# ML estimates for possibly hypothetical materials

Formula & Symmetry & Case & Method & Remark & Result \\
\hline
a-B$_2$O$_3$-Al$_2$O$_3$ (molar ratio 53:47) & - & - & ML-r2SCAN & a learned potential made the glass & static dielectric constant 5.7 \\
tetragonal AuSbS & #79 & - & ML-HSE06 & - & estimated band gap 0.6 eV \\
triclinic Sn$_2$TeS$_5$ & #1 & - & ML-HSE06 & - & estimated band gap 1.7 eV \\
orthorhombic SrMo$_3$At$_2$S$_5$ & #40 & - & ML-r2SCAN+rVV10 & - & energy of formation -1.0 eV per atom \\
(0001)-oriented trigonal YPt$_2$Ag$_{12}$Au$_{21}$ surface & #164 & - & ML-r2SCAN & - & adsorption energy of COOH by r2SCAN -0.4 eV \\
Be2O & Pn-3m & (210) surface & ML-r2SCAN+rVV10 & - & surface energy 0.8 J/m² \\
trigonal Zr$_2$Pd$_4$In$_3$ & #164 & neutral Zr vacancy defect, Zr-rich & ML-r2SCAN & - & defect formation energy 1.4 eV \\
VCa2 & Pnma & (012) surface & ML-r2SCAN & - & work function 2.9 eV \\